# Output of a DFT surrogate for possibly hypothetical materials (not calculations)

At the ML-r²SCAN+U+rVV10 level, Rb₅MnF₈ in Cmmm shows an estimated electronic band gap of 2.03 eV.